Estimates, from a fitted model

Columns: ML-estimated band gap [electron-volts]; ML-estimated polycrystalline shear modulus [GPa]; ML-estimated bulk modulus B [gigapascals]; ML-estimated heat of formation [eV/atom]
ScMnLiF6 is 6.16 33 72 -3.59
SnGa2K2S6 is 2.63 13 22.2 -1.05
TiSnS0.3O2.7 is 1.69 28 33.9 -2.40
FeI1.2Cl0.8 is 4.36 10 21.0 -0.69
Zn0.8Ca0.2Rh2O4 is 2.03 60 206 -1.28
Ca2SiSnAs4 is 1.24 21 50.0 -0.67
La6MnS14Sn2 is 1.92 28 59 -1.86
SrO10 is 1.94 10 20.5 -0.48